Estimates, from a fitted model

Columns: ML-estimated bulk modulus [GPa]; ML-estimated thermal conductivity κ [W/(m K)]; ML-estimated highest phonon frequency [cm^-1]
Cr₀.₆₇C₀.₄₆S₀.₅₄ | 140 6.2 765
Al4YCu3O12 | 220 5.8 745
NdFePO₀.₉₃F₀.₀₇ | 110 3.7 517
C2/c PdBr4 | 14 1.6 280
EuFeS3 | 63 1.8 369
Ag₂Se₃Sn₄S₆ | 47 1.0 316
Be₄Pb₂O₇(OH)₂ | 110 4.8 1803
Dy₂Zr₂O₇ | 170 1.9 780
EuSn3Ge | 52 13 183
LiSr2HTe2O7 | 45 1.2 1225
Si₀.₉₅C₀.₀₅ | 100 36 644
CdCuGe₅N₄O₆ | 120 4.8 962
DyGaSe₃ | 50 1.1 267
scandium bismuthide | 60 23 183
Ta0.98Zr0.02 | 190 49 183
Fd-3m KCaMg₂F₇ | 71 2.6 576